ML-GW (G0W0@r2SCAN) gives SrLaAs2 (P-62m, hexagonal) an estimated energy band gap of 0.94 eV.

ML-r2SCAN gives La2TiNi3IrPt3 (P-4m2, tetragonal) an estimated energy band gap of 0.00 eV.

ML-r2SCAN predicts that a dilute Ru solute in Ir (Fm-3m, cubic) has a heat of solution ΔH_sol from the pure element of -0.16 eV.

ML-r2SCAN+U gives CaPb2N4 (R3m, rhombohedral) a hole effective mass mh* of 1.18 m_e.

ML-r2SCAN predicts that melt-quenched amorphous SiO2-La2O3-Ta2O5 (27 mol% La2O3 and 8.1 mol% Ta2O5, balance SiO2) (remark: a learned potential made the glass) has a ΔEf of -3.28 eV atom⁻¹.

ML-r2SCAN gives melt-quenched amorphous Si0.57Al0.43OxNy (N/(N+O) = 0.28) (remark: a learned potential made the glass) an estimated band gap including tail states of 3.65 eV.

ML-r2SCAN gives the (112) surface of CsK2V10S17 (I-4m2) a specific surface energy of 0.43 J m-2.

ML-r2SCAN+rVV10 predicts that melt-quenched amorphous La0.51Zr0.29Al0.2OxNy (N/(N+O) = 0.13) (remark: a learned potential made the glass) has an energy of formation of -3.34 eV atom⁻¹.

ML-HSE06 + spin-orbit coupling gives an In0.125Al0.875As0.0625P0.9375/AlxGa1−xAs (x = 0.9375) heterostructure on GaAs(001) (remark: this method failed a lab check) a valence band offset Ev(In0.125Al0.875As0.0625P0.9375) − Ev(Al0.9375Ga0.0625As) of -0.31 eV.

ML-r2SCAN+rVV10 with HSE06 band edges predicts that Immm Nb3B4(001) on Pn-3m SiC2N4(110) (remark: this method failed a lab check) has an n-SBH of 2.75 eV.

an ML model of a dielectric-dependent hybrid + spin-orbit coupling gives K0.5Ag0.5SbO3/KTa0.25Nb0.75O3 on CaTiO3(001) (remark: this method failed a lab check) a valence band offset Ev(K0.5Ag0.5SbO3) − Ev(KTa0.25Nb0.75O3) of 0.65 eV.

ML-r2SCAN+rVV10 gives amorphous Ge43Sn11Se46 (remark: a learned potential made the glass) a modulus of elasticity in tension of 33.4 GPa.

ML-r2SCAN predicts that a dilute Cr solute in Zr (P63/mmc) has a heat of solution ΔH_sol from the pure element of 0.77 eV.

ML-r2SCAN gives Sr4SnO6 (R-3c, rhombohedral) an isotropic average of the lattice thermal conductivity tensor at 300 K without isotopic disorder (phonon Boltzmann equation, r2SCAN meta-GGA) of 3.4 W/(m K).

ML-r2SCAN+rVV10 with HSE06 band edges gives Rh(111) on K-ended KMgF3(001) (cubic perovskite structure) an n-SBH of 5.82 eV.

ML-r2SCAN predicts that a (10-10)-oriented Zr6Sn2B surface (P-62m, hexagonal) has a specific surface energy of 1.70 J m-2.

ML-r2SCAN+rVV10 predicts that Sr26Bi7Sb16 (C2) has a plasma frequency of 0.89 eV.

ML-r2SCAN predicts that Ag2TeO4 (Fddd) has an electron effective mass of 0.36 m_e.

ML-r2SCAN predicts that Mg solute in Ni at 400 K has a grain-boundary segregation free energy ΔG_seg of -0.61 eV.

ML-r2SCAN+U predicts that Al4Cr4O6F13 (Cm, monoclinic) (at 300 K) has a κ_lat without phonon-isotope scattering of 13.7 W/(m K).

ML-r2SCAN predicts that Rb10Nb3Zn2F26 (C2, monoclinic) has an electron effective mass of 20.1 m_e.

ML-r2SCAN gives amorphous SiO2/HfO2 with an oxide layer of 75% Pm and 25% Eu (remark: a learned potential made the glass; this method failed a lab check; the HfO2 is largely crystalline) a ΔVt of -0.519 V.

ML-r2SCAN gives Tl2Ag2CdZn3As4Se12 (P1) an estimated energy band gap of 1.56 eV.

ML-r2SCAN+rVV10 gives cubic La(110) covered by cubic RuAl(110) (remark: this method failed a lab check) a work of separation W_sep of 3.01 J m-2.

ML-r2SCAN gives Mg4In3Pd4Au (P42/mmc, tetragonal) a compression modulus of 96 GPa.

ML-r2SCAN+rVV10 predicts that Na2MgHfS4 (P2/m, monoclinic) has a compression modulus of 56 GPa.

ML-r2SCAN predicts that Ca16Ti6IrSbO32 (P-1, triclinic) has an ε_elec from r2SCAN of 4.84.

ML-HSE06 gives Mg2Si2O5 (P63/mcm, hexagonal) a ΔHf of -2.65 eV atom⁻¹.

ML-r2SCAN+rVV10 predicts that a neutral missing tellurium atom in K2ZnIrTe4 (I-42m, tetragonal) (Te-rich) has an E_form of 1.30 eV.

ML-HSE06 predicts that GaGeH3CO3 (P-31c, trigonal) has an estimated energy band gap of 5.50 eV.

ML-r2SCAN+rVV10 gives Ni2SnMn2O6 (C2/m, monoclinic) a ΔHf of -1.66 eV atom⁻¹.

ML-HSE06 with spin-orbit coupling where it matters predicts that ErCuZn2Te4 (R3m, rhombohedral) (carriers: electrons) has an electron effective mass of 0.47 m_e.